Rough figures, taken from calculations and perturbed at random

approximate hybrid DFT (HSE06) gives a substitutional Ta impurity at the Hf site (Ta_Hf) in orthorhombic hafnium(IV) oxide [No. 29] (remark: some electrons of Ta_Hf(-3) may be the host's own; some electrons of Ta_Hf(-4) may be the host's own) a (−3/−4) transition level above the valence band of 6.05 eV.

approximate hybrid DFT (HSE06) predicts that the complex formed by a substitutional Sn impurity at the Ga site and a H interstitial defect (Sn_Ga–H_i) in wurtzite gallium mononitride [No. 186] has an E_bind (Fermi level at the valence band maximum, positive means attraction) of -0.78 eV.

approximate hybrid DFT (HSE06) predicts that the complex formed by a substitutional F impurity at the O site and a substitutional Y impurity at the La site (F_O–Y_La) in hexagonal lanthanum sesquioxide (remark: a level of Y_La(-1) may be missing) has an E_bind (Fermi level at the conduction band minimum, positive means attraction) of 0.13 eV.

approximate hybrid DFT (HSE06) gives the complex formed by a substitutional P impurity at the Si site and a C interstitial (P_Si–C_i) in 4H-carborundum a (0/−1) acceptor level above the valence band of 1.92 eV.

approximate hybrid DFT (HSE06) gives the complex formed by a substitutional B impurity at the Si site and a substitutional Ga impurity at the Si site (B_Si–Ga_Si) in alpha-quartz silicon(IV) oxide an E_bind ((B_Si-Ga_Si)′ formed from B_Si× + Ga_Si′, positive means attraction) of 0.84 eV.

approximate hybrid DFT (HSE06) predicts that the complex formed by a substitutional Mg impurity at the Si site and an O interstitial defect (Mg_Si–O_i) in β-trisilicon tetranitride (remark: Mg_Si–O_i can rearrange into a lower defect) has a (−1/−2) double acceptor level below the conduction band of 4.07 eV.

approximate hybrid DFT (HSE06) predicts that the complex formed by a substitutional Hf impurity at the Ge site and a H interstitial defect (Hf_Ge–H_i) in alpha-quartz germanium(IV) oxide [No. 152] (remark: the host may rearrange around Hf_Ge–H_i(-1); the host may rearrange around H_i(-1)) has an E_bind ((Hf_Ge-H_i)′ formed from Hf_Ge× + H_i′, positive means attraction) of 0.67 eV.

approximate hybrid DFT (HSE06) predicts that the complex formed by a substitutional Hf impurity at the Al site and an Al-site vacancy (Hf_Al–V_Al) in rhombohedral lanthanum aluminium oxide (remark: the host may rearrange around Hf_Al–v_Al(+1)) has an E_bind ((Hf_Al-V_Al)• formed from Hf_Al• + V_Al×, positive means attraction) of 0.45 eV.

approximate hybrid DFT (HSE06) predicts that the complex formed by a substitutional S atom and a substitutional Se atom (S_Si–Se_Si) in diamond cubic elemental silicon [No. 227] has a (+2/+1) double donor level above the valence band of 0.92 eV.

approximate hybrid DFT (HSE06) gives the complex formed by a substitutional Ti impurity at the Hf site and a H interstitial defect (Ti_Hf–H_i) in monoclinic hafnium zirconate [No. 7] (ordered alloy) a (+1/0) donor level above the valence band of 3.3 eV.

approximate hybrid DFT (HSE06) predicts that Ti migration by the interstitial mechanism in YF3 [Pnma] (orthorhombic, charge +4) has a migration energy (E_m) parallel to [0 1 0] of 1.33 eV.

approximate hybrid DFT (HSE06) gives the complex formed by a substitutional Mg impurity at the In site and a substitutional Mg impurity at the In site (Mg_In–Mg_In) in zinc blende indium monophosphide (remark: the host may rearrange around Mg_In–Mg_In(0)) a (0/−2) transition level above the valence band of 0.2 eV.

approximate hybrid DFT (HSE06) predicts that the complex formed by a substitutional Al impurity at the Zn site and a H interstitial defect (Al_Zn–H_i) in sphalerite zinc monoselenide has an E_bind ((Al_Zn-H_i)•• formed from Al_Zn• + H_i•, positive means attraction) of -0.12 eV.

approximate hybrid DFT (HSE06) predicts that the complex formed by a substitutional La impurity at the Zr site and a H interstitial defect (La_Zr–H_i) in zircon-type ZrSiO4 has an E_bind (neutral pair from neutral constituents, positive means attraction) of 5.63 eV.

approximate hybrid DFT (HSE06) gives the complex formed by a substitutional N impurity at the O site and a substitutional Sc impurity at the Zr site (N_O–Sc_Zr) in m-zirconium(IV) oxide (remark: N_O–Sc_Zr(+4) may not be converged; the host may rearrange around Sc_Zr(+1)) an E_bind (Fermi level at the host's own trapped hole's level, positive means attraction) of 1.19 eV.

approximate hybrid DFT (HSE06) predicts that the complex formed by a substitutional P impurity at the Ge site and an O interstitial defect (P_Ge–O_i) in zinc blende SiGe (ordered alloy) has an E_bind ((P_Ge-O_i)• formed from P_Ge• + O_i×, positive means attraction) of 0.43 eV.

approximate DFT (r2SCAN) gives migration of the Zn interstitial in θ-aluminum(III) oxide (q = 0) a migration energy (E_m) parallel to [0 1 0] of 0.52 eV.

approximate hybrid DFT (HSE06) predicts that the complex formed by a substitutional O impurity at the S site and a Mo-site vacancy (O_S–V_Mo) in molybdenite (moly disulfide) [No. 194] has an E_bind ((O_S-V_Mo)′ formed from O_S× + V_Mo′, positive means attraction) of 0.44 eV.

approximate hybrid DFT (HSE06) gives the complex formed by a substitutional F impurity at the O site and a substitutional Hf impurity at the Y site (F_O–Hf_Y) in cubic yttrium sesquioxide [No. 206] an E_bind ((F_O-Hf_Y)′′ formed from F_O′ + Hf_Y′, positive means attraction) of 0.32 eV.

approximate hybrid DFT (HSE06) gives the complex formed by a substitutional B atom and a substitutional Mg atom (B_C–Mg_C) in diamond (carbon) an E_bind ((B_C-Mg_C)′ formed from B_C′ + Mg_C×, positive means attraction) of 0.89 eV.

approximate DFT (r2SCAN) gives migration of the vanadium interstitial in ordered crystalline indium gallium zinc oxide (q = +2, unpaired electrons: 3) (remark: In r2SCAN a form with the displaced host atom further from the guest, or the host further rearranged, lies up to 0.3 eV below the lowest compact form; At the lowest form or the saddle a carrier is only weakly bound, and spreads over much of the supercell) a migration energy (E_m) parallel to [0 1 0] of 0.68 eV.

approximate DFT (r2SCAN) predicts that migration of the Pd interstitial in zinc blende boron nitride (q = +2, unpaired electrons: 2) (remark: If the spin changes on the way, to 0 unpaired electrons, the barrier in r2SCAN could be as low as 2.29 eV; In HSE06 the form with 0 unpaired electrons is 0.10 eV lower, and its own barrier is 2.36 eV) has a migration barrier in all three dimensions of 2.71 eV.

approximate hybrid DFT (HSE06) gives the complex formed by a substitutional Be impurity at the Ga site and a substitutional In impurity at the Ga site (Be_Ga–In_Ga) in β-gallium sesquioxide a (+1/0) donor level above the valence band of -0.14 eV.

approximate hybrid DFT (HSE06) predicts that the complex formed by a substitutional B impurity at the Si site and a H interstitial defect (B_Si–H_i) in tetragonal hafnium(IV) silicate [No. 141] has a (+1/0) donor level above the valence band of 0.49 eV.